The numbers that follow are not calculations or measurements: all are machine-learned estimates of what the specified method would give. Some random noise has been added.

In the ML-predicted r2SCAN+rVV10 description of an interface holding 1.22 ML of Ti between Tl(0001) and MoSi2(001) (molybdenum disilicide structure) (remark: this method has passed no lab check, and failed one on pairs that react), the separation energy per unit area (after relaxation, impurity kept on the side that minimizes the energy) is about 2.4 J/m2.
The ML-predicted r2SCAN result for the relaxed separation work of an overlayer of Pd(001) on B-ended CuAl2-type Mo2B(001) with Cl at 0.22 monolayer coverage at the buried interface (remark: not checked against measurements) is 1.62 J/m².
System: the Ru(0001)/rock salt-type SrO(110) interface with Mg at a coverage of 0.61 ML (remark: not checked against measurements); functional: ML-predicted r2SCAN; film-substrate work of separation (including relaxation, with the impurity remaining on the surface where it is more stable): 1.0 J/m2.
In ML-predicted r2SCAN+rVV10, the relaxed work of separation (cost per unit area of detaching the film, with the impurity on the more favourable face) associated with the interface between Au(001) and B-ended NbB2(0001) (aluminium diboride structure) containing B at 6.0 atoms per nm² (remark: this method has passed no lab check, and failed one on pairs that react) is 2.4 J/m2.
Estimated work of separation for an interface holding 10.7 atoms of H per square nanometre between Pt3Sn(111) and InTaO4(010) (wolframite structure) (remark: this method failed a lab check: a work of adhesion's change between two substrates) (ML-predicted r2SCAN+rVV10): 1.19 J/m².
Estimated relaxed adhesion energy (work per area to split the interface, minimized over which surface keeps the impurity) for NiAl(110) on TiO2-ended cubic perovskite-type SrTiO3(001) with 6.6e14 atoms/cm² of S where the two meet (remark: this method failed a lab check: a work of adhesion's change between two substrates) (ML-predicted r2SCAN+rVV10): about 0.4 J/m².
Note on Au(001) on rhenium diboride-type ReB2(10-10) with 4.6 atoms of C per square nanometre between them (remark: this method has passed no lab check, and failed one on pairs that react): relaxed separation work (lower of the values for leaving the impurity on the film or on the substrate) with ML-predicted r2SCAN+rVV10 is about 2.8 J/m2.
For reference, the ML-predicted r2SCAN+rVV10 separation energy per unit area (after relaxation, impurity kept on the side that minimizes the energy) for Ru(0001) bonded to γ-LiAlO2-type LiAlO2(100) with 1.4e15 atoms/cm² of C in between (remark: this method failed a lab check: a work of adhesion's change between two substrates) is 0.4 J/m².
The value we adopt for the ML-predicted r2SCAN work of separation (relaxed separated slabs minus the joined interface, per unit area, with the impurity on its preferred side) of Au(001) bonded to IrO2(110) (rutile structure) with a sheet density of 1.0e15 B atoms per cm² in between (remark: not checked against measurements) is 1.53 J/m2.
Next is an overlayer of Cr(110) on orthorhombic perovskite-type LaScO3(100) with F at 12.0 atoms per nm² at the buried interface (remark: not checked against measurements), where ML-predicted r2SCAN puts the relaxed work of separation (cost per unit area of detaching the film, with the impurity on the more favourable face) at 0.9 J/m².
For the Na(110)/N-ended ε-TaN-type TaN(11-21) stack with 3.8e14 Cl atoms per square centimetre between the layers (remark: not checked against measurements), we find the ML-predicted r2SCAN work of separation to be about 1.57 J/m2.
